Wherever a method is named below, the value is a machine-learned estimate of what it would give, not a calculation or measurement. Some random noise has been added.

Based on ML-predicted DFT-HSE06, the binding energy (positive if they attract) (between neutral defects) for Mn on Ge's site next to interstitial Co in diamond-cubic Ge (Fd-3m) is estimated at 2.0 eV.
The ML-predicted DFT-HSE06 number for the binding energy (positive if they attract) (between neutral defects) of the Ca–O complex (Ca$_{\mathrm{Si}}$–O$_{\mathrm{i}}$) in zinc-blende SiGe (alloy in an ordered configuration) is 1.3 eV.
Using ML-predicted DFT-HSE06, we find that the binding energy Eb for neutral pair from neutral constituents (energy released on pairing) for a complex of Nb incorporated on the Ga sublattice and the Au interstitial (Nb_Ga–Au_i) in beta-Ga2O3 is 1.44 eV.
We report the ML-predicted DFT-HSE06 pair binding energy (neutral pair from neutral constituents, isolated defects minus complex) for an Ag$_{\mathrm{i}}$-Ta$_{\mathrm{Ge}}$ pair in zincblende SiGe (ordered alloy) as 0.94 eV.
In this work, the pairing energy for neutral pair from neutral constituents (energy released on pairing) for the zinc-manganese pair (Znᵢ–Mn_Ge) in Ge at the ML-predicted DFT-HSE06 level is about 1.80 eV.
ML-predicted DFT-r2SCAN puts the interfacial segregation energy (energy at the preferred interface site, taking the semiconductor interior as zero) for the Se-on-Si substitution at the boundary between Si (111) and a film of MoAl5 (remark: an idealized interface) at -1.1 eV.
As for B-terminated W2B (001) coated with Ag (111), with 9.7 Mg atoms per square nanometre at the boundary (remark: this method has passed no lab check, and failed one on pairs that react), the work of separation after relaxation with ML-predicted r2SCAN+rVV10 comes out at 2.6 J m⁻².
Applied to a single Sb atom replacing W and a vacant W site on neighbouring sites in WS2 monolayer, ML-predicted DFT-HSE06 gives the pairing energy (isolated neutral defects minus neutral pair, positive if bound) as 1.09 eV.
The short answer is that the ML-predicted DFT-HSE06 stepwise interstitial binding energy for the W interstitial trapped by a vacancy decorated with one Si on adjacent substitutional sites in Ge (remark: all defects neutral) is 4.07 eV.
If you need the segregation energy for an interstitial Ru atom at the interface of Si (110) with an overlayer of VGe2 (CrSi2 type) (remark: an idealized interface), ML-predicted DFT-r2SCAN gives -1.5 eV.
For reference, the ML-predicted DFT-r2SCAN best-site segregation energy for a substitutional Se atom at the interface between Nb (bcc) and Ge (111) (remark: an idealized interface) is -2.56 eV.
Note that the ML-predicted DFT-r2SCAN work of separation for the interface between Sb (0001) and Pd2Si (11-21) containing 9.4e14 atoms/cm² of F (remark: not checked against measurements) is 0.1 J m⁻².
Result for the RuAl (110)/NiGe (011) boundary decorated with F at a dose of 2.1e14 cm^-2 (remark: not checked against measurements), ML-predicted DFT-r2SCAN level, work of adhesion (energy per area to part the interface into relaxed surfaces, leaving the impurity where the energy is lower): about 2.1 J m⁻².
